Estimated by a model fitted to DFT

Crystal	Theory	Remark	Work of separation (WoS) [J/m2]
Tm(10-10) [P63/mmc] deposited on CaZnF4(001) [I41/a]	estimated r2SCAN+rVV10	this method failed a lab check: work of separation	2.59
NdB6(111) [Pm-3m] deposited on Ti3Al(20-21) [P63/mmc]	estimated r2SCAN+rVV10	-	3.1
MgB4(101) [Pnma] deposited on Na3As(0001) [P63/mmc]	estimated r2SCAN+rVV10	-	1.15
Ti3Se4(10-10) [P63/m] deposited on Re(0001) [P63/mmc]	estimated r2SCAN+rVV10	-	1.98
Fm-3m Pb(100) on P4/mmm TiAl(110)	estimated r2SCAN+rVV10	-	1.63
Li(110) [Im-3m] deposited on RbAlF4(001) [P4/mbm]	estimated r2SCAN+rVV10	this method failed a lab check: work of separation	0.01
WSi2(110) [I4/mmm] deposited on PtIn2(111) [Fm-3m]	estimated r2SCAN+rVV10	-	2.01
HfS2(0001) [P-3m1] deposited on BaCeO3(010) [Pnma]	estimated r2SCAN+rVV10	-	0.64
Nb3Te(110) [Pm-3n] deposited on Ti2AlC(0001) [P63/mmc]	estimated r2SCAN+rVV10	-	3.91
Hf2Si(101) [I4/mcm] deposited on Pd7Se4(010) [P21212]	estimated r2SCAN+rVV10	-	3.9
TaNi2(110) [I4/mmm] deposited on BaPd(111) [Cmcm]	estimated r2SCAN+rVV10	-	2.32
TaB(111) [Cmcm] deposited on Mg(0001) [P63/mmc]	estimated r2SCAN+rVV10	-	2.44
Ir(100) [Fm-3m] deposited on SrNb6O16(010) [Amm2]	estimated r2SCAN+rVV10	this method failed a lab check: work of separation	1.95
Zr5Al3C(10-11) [P63/mcm] deposited on RbLuSe2(10-14) [R-3m]	estimated r2SCAN+rVV10	this method failed a lab check: work of separation	1.2
Mo3Te4(10-11) [R-3] deposited on GaF3(01-12) [R-3c]	estimated r2SCAN+rVV10	this method failed a lab check: work of separation	0.51
YIr2(100) [Fd-3m] deposited on SrSn2As2(0001) [R-3m]	estimated r2SCAN+rVV10	-	1.85
Ti6O(0001) [P-31c] deposited on ScAl3(111) [Pm-3m]	estimated r2SCAN+rVV10	-	3.88
F-43m AlAs(111)A on P4/mmm K2PtCl4(100)	estimated r2SCAN+rVV10	-	0.3
Pm-3m SrHg(110) on I41/amd TiO2(112)	estimated r2SCAN+rVV10	this method failed a lab check: work of separation	1.16
LaYO3(001) [Pnma] deposited on SrHCl(001) [P4/nmm]	estimated r2SCAN+rVV10	-	0.39
YZn(110) [Pm-3m] deposited on W2B(101) [I4/mcm]	estimated r2SCAN+rVV10	-	3.56
AlP(110) [F-43m] deposited on YNiSb(110) [F-43m]	estimated r2SCAN+rVV10	-	1.45
NbGe2(0001) [P6222] deposited on ScPt3(111) [Pm-3m]	estimated r2SCAN+rVV10	-	3.79
I4/mcm Hf2Si(101) on Fm-3m NbN(100)	estimated r2SCAN+rVV10	-	3.14